Predictions of a model fitted to DFT (not simulated directly)

ML-r²SCAN run on orthorhombic Sn2SrSe4 in Pnma finished: r2SCAN band gap before spin-orbit correction = 1.10 eV